SrNi0.96Fe0.04Ge2O7 has an ML-estimated fundamental band gap of 2.7 eV at room temperature.
Sr4Ga4SnSe12 has an ML-estimated fundamental band gap of 2.8 eV at room temperature.
Cs2AgBiBr2.45I3.55 has an ML-estimated fundamental band gap of 2.0 eV at room temperature.
ZnCO2 has an ML-estimated fundamental band gap of 4.0 eV at room temperature.